Machine-learning estimates, not calculations

Within ML-estimated HSE06, the Fe(Si)-Fe(Si) complex in beta-Si₃N₄ is found to have a binding energy E_b (Fe(Si) (q = -2) + Fe(Si) (q = -1) ⇌ (Fe(Si)-Fe(Si)) (q = -3), positive means attraction) of -0.75 eV.